Estimated by a model fitted to DFT

Q: What does estimated r2SCAN+rVV10 give for P2/c ZnWO4(010) on P-3m1 CaZn2P2(0001)?
A: The work of separation is 0.5 J/m².

Task: estimate the estimated r2SCAN+rVV10 result for HfN(100)/Ru$_{7}$B$_{3}$(11$\bar{2}$0).
Answer: work of separation 4.3 J/m²

Task: estimate the estimated r2SCAN+rVV10 result for Ca(111) on Li$_{2}$O(111) (antifluorite structure) (remark: this method failed a lab check: a work of adhesion's change between two substrates).
Answer: work of separation 0.4 J/m²

Task: estimate the estimated r2SCAN+rVV10 result for Ru$_{7}$B$_{3}$(0001)/RbLuSe$_{2}$(0001) (remark: this method failed a lab check: work of separation).
Answer: work of separation 0.6 J/m²